| Crystal | Symmetry | System | Functional | Remark | Result |
|---|---|---|---|---|---|
| Sr₂SnSe₄ | Cmm2 | - | ML-r2SCAN+rVV10 | without LO-TO splitting | highest Γ-point phonon frequency 251 1/cm |
| SrO₃ | Aea2 | chlorine dopant on an oxygen site (Cl_O) | ML-HSE06 | further charges may be stable | E(+/0) - E_VBM 1.02 eV |